Estimated by a model fitted to DFT

At the surrogate HSE06 level, Re on Hf's site next to interstitial Li in monoclinic HfO2 [P21/c] (remark: shallow levels aren't counted) shows a transition level above valence band (-1/-2) of 5.35 eV.
According to ML-HSE06, the As_C–Sn_C pair in 4H-SiC [P6₃mc, No. 186] has a binding energy (positive if they attract) (Fermi level at mid-gap) of -0.35 eV.
According to ML-HSE06, the Na_Al–S_O pair in sapphire (Al₂O₃) has a binding energy (positive if they attract) (between neutral defects) of 3.41 eV.